Pmmn CuTe(001) on Pm-3m SrTiO3(110) by ML-r2SCAN+rVV10 with HSE06 band edges (remark: this method failed a lab check) => Ec − EF at the interface 1.07 eV
Fm-3m Al(110) on R-3c TeO3(10-11) by ML-r2SCAN+rVV10 with HSE06 band edges (remark: this method failed a lab check) => Ec − EF at the interface -0.44 eV
CuAlS2(101) with a LaRh2(110) overlayer by ML-r2SCAN+rVV10 with HSE06 band edges (remark: this method failed a lab check) => Ec − EF at the interface 1.66 eV
BaSiN2(010) with a Ta3S2(010) overlayer by ML-r2SCAN+rVV10 with HSE06 band edges (remark: this method failed a lab check) => Ec − EF at the interface 3.78 eV
Pm-3m TbMg(100) on R-3m Th3N4(01-15) by ML-r2SCAN+rVV10 with HSE06 band edges (remark: this method failed a lab check; 4f levels left out) => Ec − EF at the interface 0.38 eV
monoclinic ZrO2(110) with a ScSb(100) overlayer by ML-r2SCAN+rVV10 with HSE06 band edges (remark: this method failed a lab check) => Ec − EF at the interface 1.10 eV
K2HgO2(001) with a LaRh(010) overlayer by ML-r2SCAN+rVV10 with HSE06 band edges (remark: this method failed a lab check) => Ec − EF at the interface 0.43 eV
YOF(0001) with a Fe3Al(100) overlayer by ML-r2SCAN+rVV10 with HSE06 band edges (remark: this method failed a lab check) => Ec − EF at the interface 2.07 eV
YN(100) with a hexagonal Co(0001) overlayer by ML-r2SCAN+rVV10 with HSE06 band edges (remark: this method failed a lab check) => Ec − EF at the interface -0.06 eV
Cmmm Ta5B6(111) on P42/mnm ZnSb2O6(100), fit 2 by ML-r2SCAN+rVV10 with HSE06 band edges (remark: this method failed a lab check) => Ec − EF at the interface -0.38 eV
Ag2BaSnS4(010) with a Cu(111) overlayer by ML-r2SCAN+rVV10 with HSE06 band edges (remark: this method failed a lab check) => Ec − EF at the interface 0.89 eV
P6/mmm CoSn(10-10) on Pnma Bi2S3(100) by ML-r2SCAN+rVV10 with HSE06 band edges (remark: this method failed a lab check) => Ec − EF at the interface 0.01 eV